ML estimates for known or invented materials (not simulated directly).

compound & space group & case & theory & remark & formation energy with the Fermi level at midgap [eV] \\
\hline
Pt$_{2}$SnS$_{6}$ & C2/m, no. 12 & hydrogen in an interstitial position, at the chemical potential limit most favorable to the defect & ML-r2SCAN+rVV10 with HSE06 band edges & further charges may be stable & 1.1 \\
BeZnSi2As4 & I-4 & Be on Zn's site, in the growth that favours it most & ML-r2SCAN with HSE06 band edges & further charges may be stable & 0.0 \\
TlLuTe$_{2}$ & R-3m, no. 166 & lead at the thallium position, at the chemical potential limit most favorable to the defect & ML-r2SCAN+rVV10 with HSE06 band edges & further charges may be stable & 0.7 \\
Sr$_{24}$NbV$_{15}$O$_{64}$ & R3m, no. 160 & vacant vanadium site, at the chemical potential limit most favorable to the defect & ML-r2SCAN with HSE06 band edges & further charges may be stable & 4.7 \\